Machine-learning estimates, not calculations

rutile SnO2, complex formed by a Sc-for-Sn substitution and a Ga-for-Sn substitution by surrogate HSE06 => binding energy (positive if they attract) (Fermi level at the valence band's top) 0.53 eV
SiC (F-43m), P migration by the interstitial mechanism, 3C, charge +2 by ML-r2SCAN => migration barrier 2.19 eV